Calculated results with some random noise added

[approximate HSE06] Hf0.5Zr0.5O2 in hafnia's polar orthorhombic form, with Hf and Zr in alternate (001) planes, complex of Y at a Hf site and Y replacing a Hf atom (remark: the host may rearrange around Y_Hf–Y_Hf(+2); the host may rearrange around Y_Hf(+1)): binding energy for Y_Hf(+1) + Y_Hf(+1) → Y_Hf–Y_Hf(+2) = 0.45 eV
[approximate HSE06] diamond cubic Si in Fd-3m, complex of Al replacing a Si atom and Au replacing a Si atom: transition level above valence band (-1/-2) = 0.74 eV
[approximate HSE06] HfSiO4 in I41/amd, nearest-neighbour configuration of the La_Hf substitutional defect and one Y atom in place of a host Hf atom: complex binding energy for total charge -2 = -0.42 eV
[approximate HSE06] w-AlN, Ga on Al's site next to O on N's site: binding energy at E_F = mid-gap = -0.32 eV